# Approximate values from a learned model (not simulated directly)

Calculations on Fm-3m TiN(100) on F-43m InAs(100) with ML-r2SCAN+rVV10 (remark: this method failed a lab check) yield an interface separation energy of 0.9 J m-2.

With ML-r2SCAN+rVV10, we obtain for Fm3̄m K₂Pt(111)/Fd3̄m Si(100) (remark: this method failed a lab check) an interface separation energy of 1.2 J m-2.